formula	theory	remark	ΔEf [eV per atom]
(Al2O3)0.426(SiO2)0.45(Ta2O5)0.124 glass	ML-r2SCAN+rVV10	a learned potential made the glass	-3.08